compound  functional  remark  result
PbHfO3/Ba0.5Sr0.5Zr0.75Sn0.25O3 interface, coherently strained to (001)-oriented KNbO3  an ML model of a dielectric-dependent hybrid + spin-orbit coupling  this method failed a lab check  conduction band offset ΔE_c (positive if lower in PbHfO3) 1.9 eV
β-AlGaO3/β-AlIn0.25Ga0.75O3 interface, coherently strained to (001)-oriented β-Al0.5Ga1.5O3  an ML model of a dielectric-dependent hybrid + spin-orbit coupling  this method failed a lab check  conduction band offset ΔE_c (positive if lower in β-AlGaO3) -0.4 eV
BiScO3/Ba0.5Pb0.5Sn0.25Ti0.75O3 interface, coherently strained to (001)-oriented AgTa0.25Nb0.75O3  an ML model of a dielectric-dependent hybrid + spin-orbit coupling  this method failed a lab check  conduction band offset ΔE_c (positive if lower in BiScO3) -1.1 eV
K0.5Ag0.5NbO3/Ca0.5Pb0.5SnO3 interface, coherently strained to (001)-oriented NdScO3  an ML model of a dielectric-dependent hybrid + spin-orbit coupling  this method failed a lab check  conduction band offset ΔE_c (positive if lower in K0.5Ag0.5NbO3) 1.0 eV